{"formula": "Rh4PdZn5", "sg": "P4/mmm", "xc": "ML-r2SCAN", "ε″ (interband, 5 eV)": 5.08}
{"formula": "CrPr2Se3", "sg": "P-3m1", "xc": "ML-r2SCAN+rVV10", "ε″ (interband, 3 eV)": 3.44}
{"formula": "SrLiBe3Zn3Ru2", "sg": "Imm2", "xc": "ML-r2SCAN+rVV10", "average volume per atom [A^3/atom]": 14.4}
{"formula": "Ca3Mg2As2Te2", "sg": "P-3m1", "xc": "ML-r2SCAN+rVV10", "E_coh per atom [eV/atom]": 3.82}